Estimates, from a fitted model

# ML-estimated nanoindentation hardness [gigapascals]; ML-estimated thermal conductivity [W/(m K)]
AlAg2Au2: 2.87, 48.4
Tl2Si(AsS3)2 (P-3): 0.57, 0.64
LaSSc: 3.07, 8.2
P6Pb3N14: 7.3, 6.0
Ti0.7Hf0.3C0.93: 26.5, 33.7
Nb2VSeS5: 3.68, 3.79
TmCrB4 (Pbam): 25.1, 12.4
GaV2S4: 5.1, 2.95